Estimates from a network trained on simulations for possibly hypothetical materials

[ML-r2SCAN] SmCo4P (No. 65): C_abs/V of a small sphere in water (700–1350 nm) = 4.27 μm²/μm³
[ML-r2SCAN] Sr6Mg5Ga (No. 71): C_abs/V of a small sphere in water (700–1350 nm) = 8.9 μm²/μm³